# Values estimated by a neural network for real and hypothetical materials

1. Cr (110)/single-layer SnO contact: ML-r²SCAN+rVV10 with HSE06 band edges (remark: this method failed a lab check) φBn 1.7 eV
2. VTe2/single-layer MoTe2 contact: ML-r²SCAN+rVV10 with HSE06 band edges (remark: this method failed a lab check) φBn 1.0 eV
3. TaN (110)/single-layer antimonene contact: ML-r²SCAN+rVV10 with HSE06 band edges (remark: this method failed a lab check) φBn 0.9 eV
4. monolayer ZrS3 on Au(110): ML-r²SCAN+rVV10 with HSE06 band edges (remark: this method failed a lab check) φBn 0.1 eV
5. monolayer HfS2 on Zn(10-10): ML-r²SCAN+rVV10 with HSE06 band edges (remark: this method failed a lab check) φBn 0.3 eV
6. monolayer PtS2 on Al(110): ML-r²SCAN+rVV10 with HSE06 band edges (remark: this method failed a lab check) φBn 1.0 eV
7. IrTe2/single-layer PtS2 contact: ML-r²SCAN+rVV10 with HSE06 band edges (remark: this method failed a lab check) φBn 0.9 eV
8. monolayer PtS2 on TiC(100): ML-r²SCAN+rVV10 with HSE06 band edges (remark: this method failed a lab check) φBn 0.7 eV